crystal	space group	functional	birefringence at 589 nm
YZn2SbO6	R3	ML-r²SCAN shifted to the HSE06 gap	0.03